# Properties predicted by machine learning for real and hypothetical materials

Crystal & Symmetry & System & Functional & Remark & Result \\
\hline
FePO3 & Pc & - & ML-r2SCAN+D4 & without LO-TO splitting & highest optical phonon frequency at Γ 1131 cm^-1 \\
amorphous Ge8Te68Se24 & - & - & ML-r2SCAN+rVV10 & a learned potential made the glass & Young's modulus 17.9 GPa \\
rock salt-structured LiF(001)–Pd(001) interface & - & - & ML-r2SCAN+rVV10 with HSE06 band edges & - & n-SBH 6.48 eV \\
Zn$_{2}$Co$_{3}$O$_{8}$ & C2/m & neutral V$_\text{O}$, O-rich chemical potentials & ML-r2SCAN & - & E$_{form}$ 1.86 eV \\
MgS(100) with a VTc(111) overlayer & - & - & ML-r2SCAN+rVV10 with HSE06 band edges & this method failed a lab check & n-SBH 0.86 eV \\
fluorite-structured CaF$_{2}$(110)–Cd(0001) interface & - & - & ML-r2SCAN+rVV10 with HSE06 band edges & - & n-SBH 4.03 eV \\
SbS$_{2}$(010) surface & C2/m & from the bulk band edges & ML-r2SCAN+rVV10 & - & E$_{vac}$ − E$_{VBM}$ 5.34 eV \\
Hf$_{5}$Si$_{3}$/diamond(111) interface & - & - & ML-r2SCAN & - & energy per unit interface area 3.15 J/m^2 \\
PbHfO3/BaZr0.5Ti0.5O3 on K0.5Na0.5TaO3(001) & - & - & an ML model of a dielectric-dependent hybrid + spin-orbit coupling & this method failed a lab check & conduction band offset (BaZr$_{0.5}$Ti$_{0.5}$O$_{3}$ relative to PbHfO$_{3}$) 0.25 eV \\
Tl2SnBr6 & Fm-3m & - & ML-HSE06 & - & high-frequency relative permittivity 4.32 \\
bilayer Sn3As2Te6 & - & - & ML-r2SCAN+rVV10 & this method failed a lab check & work of separation W$_{sep}$ 0.348 J/m^2 \\
BaCa$_{3}$In$_{3}$SnIr & Pmma & In–Ir antisite pair, charge: 0 & ML-r2SCAN & - & energy cost of swapping two nearby atoms 1.25 eV \\
P63/m Si3N4(10-10) on Pca21 Bi2MoO6(100) & - & - & ML-r2SCAN+rVV10 with HSE06 band edges & - & valence band offset (Si$_{3}$N$_{4}$ relative to Bi$_{2}$MoO$_{6}$) 1.13 eV \\
La$_{4}$MnOSe$_{6}$ & P6$_{3}$mc & - & ML-r2SCAN & - & predicted E$_{gap}$ 2.02 eV \\
Sr$_{5}$Ga$_{2}$F$_{16}$ & Ccce & - & ML-r2SCAN & - & effective hole mass 18.3 m₀ \\
YErMgIn & I4/mmm & - & ML-r2SCAN & - & compression modulus 55 GPa \\
arsenopyrite-type RhSb$_{2}$ & - & H$_\text{i}$, at the chemical potential limit most favorable to the defect & ML-r2SCAN with HSE06 band edges & further charges may be stable & E$_{form}$ (E$_{F}$ at midgap) 1.39 eV \\
InS & R3m & P$_\text{S}$ & ML-r2SCAN+rVV10 with HSE06 band edges & further charges may be stable & E(0/1−) - E$_{VBM}$ 0.37 eV \\
Gd$_{2}$Te$_{4}$O$_{11}$ & C2/c & - & ML-r2SCANh & - & high-frequency relative permittivity 4.21 \\
BaSr3Co2Ge2O10 & P21 & - & ML-r2SCAN+U & - & compression modulus 94 GPa \\
F in Au at 650 K & - & - & ML-r2SCAN & - & grain-boundary segregation free energy ΔG$_{seg}$ -0.45 eV \\
KH(100)/MnO$_{2}$(101) heterojunction & - & - & ML-r2SCAN+rVV10 with HSE06 band edges & - & valence band offset (KH relative to MnO$_{2}$) 0.83 eV \\
Sr$_{2}$ZrTi(BO$_{3}$)$_{4}$ & P$\bar{1}$ & - & ML-r2SCAN+U & - & predicted E$_{gap}$ 3.48 eV \\
Ga$_{4}$Te$_{3}$S & P6$_{3}$mc & - & ML-r2SCAN+rVV10 & - & effective mass of electrons 0.35 m₀ \\